Machine-learning estimates, not calculations

crystal & symmetry & case & theory & migration barrier [eV] \\
\hline
wurtzite beryllia & P6$_3$mc & nitrogen hopping between interstitial positions, q = +3 & surrogate DFT (r2SCAN) & 2.18 \\